InAs–In₀.₁₈₇₅Al₀.₀₆₂₅Ga₀.₇₅As heterointerface on InP(001) | ML-HSE06 + spin-orbit coupling | estimated band gap E_g of InAs: 0.326 eV